These notes report only estimates from a machine-learned model of what the named methods would give, not calculations or measurements. Some random noise has been added.

Based on surrogate HSE06, the pair stabilization energy (energy saved by combining two neutral defects into a neutral complex) for an extra Ni atom between lattice sites and the Bi-on-Mg substitution in adjacent positions in the rock-salt MgO lattice is estimated at 2.0 eV.
The neutral complex binding energy obtained with surrogate HSE06 for N on the O sublattice with an extra B atom between lattice sites as its nearest neighbour in α-quartz SiO2 is about 5.9 eV.
For the association energy (energy released on pairing, with all species neutral) of a complex of Te on the O sublattice and a vacancy on the O sublattice at nearest-neighbour separation in HfZrO4, surrogate HSE06 yields 1.3 eV.
With exchange and correlation described by surrogate HSE06, the neutral binding energy (referenced to the two isolated neutral defects, positive if pairing is favoured) for the B_i defect next to a single Ta interstitial in La2O3 (P-3m1) is about 1.81 eV.
